ML-r2SCAN gives CaRu on a-HfSiO4 (remark: a learned potential made the glass; this method failed a lab check) an EWF of 3.7 eV.
ML-r²SCAN with HSE06 band edges gives Li on Zn's site in AgZnVO4 (Pnma) (remark: further charges may be stable) a (0/−) level relative to the valence band maximum of 0.7 eV.
ML-r²SCANh predicts that PbTeF (C2/m, #12) has an estimated band-gap energy of 1.1 eV.
ML-HSE06 predicts that NiB2Si4Se3 (Imm2) has an estimated band-gap energy of 0.1 eV.
ML-r2SCAN predicts that GaRuO4 (P2_1/c, #14) has a shear modulus μ of 100 GPa.
ML-HSE06 predicts that Li2PdF6 (110) (P4_2/mnm, #136) (from the bulk band edges) has an ionization potential (IP) of 11.0 eV.
ML-r²SCAN+rVV10 with HSE06 band edges gives Fd-3m ZnAl2O4(100) on I4/m Ga2Te5(100) a valence band lineup (ZnAl2O4 measured from Ga2Te5) of -3.3 eV.
ML-r²SCAN+rVV10 predicts that monolayer PtSe2 on As(01-12) has an unrelaxed work of separation W_sep of 0.4 J m-2.
ML-r2SCAN predicts that Al alloyed with Sc (T = 700 K) has a grain-boundary segregation free energy ΔG_seg of -0.4 eV.
ML-HSE06 predicts that the neutral V_Se defect in Te3AgAlAs2Se2 (Cc, #9) (at the Se-rich extreme) has an E_f of 1.9 eV.
ML-r²SCAN with hybrid band edges gives amorphous Al0.5Er0.5O0.91N0.39 on GaN (remark: a learned potential made the glass; this method failed a lab check; 4f levels left out) a ΔEc (barrier for electrons) of 1.4 eV.
ML-r2SCAN gives ZrCoNiSi2 (I-4m2, #119) an incompressibility of 185 GPa.
ML-r2SCAN predicts that the interface between YAs and AlSb (001) has an interfacial energy of 0.7 J m-2.
ML-r2SCAN gives SrCuRhS3 (P-31m, #162) a formation enthalpy of -1.1 eV atom⁻¹.
ML-r2SCAN predicts that V4O5(AsO4)2 (10-1) (P1, #1) (from the bulk band edges) has an ionization potential (IP) of 6.7 eV.
ML-r2SCAN gives Rb2AsF5 (Cmcm, #63) a mh of 14 m_0.
ML-r2SCAN predicts that La7Fe8Co8SnS8 (P4/mmm, #123) has an incompressibility of 94 GPa.
ML-HSE06 predicts that CdFe2Ge3S6 (P2/m, #10) has an estimated band-gap energy of 1.5 eV.
ML-r2SCAN gives Bi/Nb site exchange in Bi3NbO7 (Cmcm, #63) (charge: 0) a defect formation energy E_form of a closely spaced antisite pair of 1.3 eV.
ML-r2SCAN gives Fe3Cu on a-ZrO2 (remark: a learned potential made the glass) an unrelaxed work of separation of 1.7 J m-2.
ML-r2SCAN gives glassy (Y2O3)0.286(TiO2)0.496(Ta2O5)0.218 (remark: a learned potential made the glass) an estimated band gap including tail states of 3.4 eV.
ML-r2SCAN gives Nb2MnCoIn2 (P-62m) a formation enthalpy of 0.0 eV atom⁻¹.
ML-HSE06 gives Y16CuGa15O48 (P-1, #2) an estimated band-gap energy of 2.5 eV.
ML-r²SCAN+rVV10 with HSE06 band edges predicts that the interface between Mg (0001) and Ga2O3 (100) (β-gallia type) has a ΦBn of -0.1 eV.
ML-r²SCAN+rVV10 with HSE06 band edges gives Cu(111) on In2O3(01−12) (corundum structure) a ΦBn of 0.0 eV.
ML-r²SCAN+U gives Sr3Fe2O5F2 (I4/mmm) a CBM effective mass of 24 m_0.
ML-HSE06 predicts that V2Si4Ge11 (P-1, #2) has a high-frequency dielectric constant ε∞ of 18.
ML-r2SCAN gives RhIrO4 (Pbca, #61) a formation enthalpy of -0.9 eV atom⁻¹.
ML-r²SCAN+rVV10 predicts that La3Y3Bi2Pt (I2_12_12_1, #24) has an incompressibility of 58 GPa.
ML-r2SCAN predicts that Ta6NiPt (Pm-3) has a Drude plasma frequency of 3.1 eV.
ML-r²SCAN+rVV10 with HSE06 band edges predicts that a Ni (111) (Fm-3m)/BaZrO3 (110) (Pm-3m) stack (remark: this method failed a lab check) has a ΦBn of 1.0 eV.
ML-r²SCAN+rVV10 predicts that La3AsSe5Br2 (Cc, #9) has a CBM effective mass of 1.1 m_0.